Calculated results with some random noise added

1. wurtzite GaN, substitutional C on the Ga sublattice next to Ca replacing a Ga atom: approximate HSE06 binding energy at E_F = the valence band's top 1.81 eV
2. monoclinic ZrO2, complex of the Sc_Zr substitutional defect and Mg at a site normally held by Zr at nearest-neighbour separation: approximate HSE06 (remark: the host may rearrange around Mg_Zr–Sc_Zr(0)) E(0/-1) − E_VBM 1.17 eV
3. hexagonal La2O3 (space group P-3m1), F at a site normally held by O with a vacant O site as its nearest neighbour: approximate HSE06 complex binding energy for total charge -1 0.39 eV
4. HfSiO4 (space group I41/amd), -2 state of the C_O-V_O pair, zircon-type: approximate HSE06 (remark: At the highest saddle the closed shell isn't the lowest electronic state) migration barrier (along [0 1 0]) 4.1 eV
5. 2H-AlN, complex of Li at a site normally held by Al and one Mg atom in place of a host Al atom at nearest-neighbour separation: approximate HSE06 -1/-2 thermodynamic level (from VBM) 1.25 eV
6. zinc-blende GaSb, Sb monovacancy immediately neighbouring Ga substituting for Sb: approximate HSE06 (remark: Ga_Sb–v_Sb(0) may not be converged; Ga_Sb–v_Sb can rearrange into a lower defect; Ga_Sb(0) may not be converged; v_Sb can rearrange into a lower defect) binding energy (positive if they attract) (between neutral defects) 0.35 eV
7. 4H-SiC, complex of S replacing a C atom and Si in place of one C atom: approximate HSE06 binding energy with the Fermi level at the conduction band's bottom -0.05 eV
8. alpha-Ge, complex of gallium substituting for germanium and silicon on the germanium site: approximate HSE06 binding energy associated with Ga_Ge(-1) + Si_Ge(0) → Ga_Ge–Si_Ge(-1) 0.23 eV